Zn (0001)–brookite-structured TiO<sub>2</sub> (110) interface by ML-r²SCAN+rVV10 with HSE06 band edges → barrier height Φ<sub>Bn</sub> 0.42 eV
CuZn(110) on KTaO3(110) (cubic perovskite structure) by ML-r²SCAN+rVV10 with HSE06 band edges → barrier height Φ<sub>Bn</sub> -0.34 eV